Rough figures, taken from calculations and perturbed at random

rutile GeO2, Al_Ge-Si_Ge complex by approximate HSE06 -> binding energy (positive if they attract) (Fermi level at mid-gap) 0.03 eV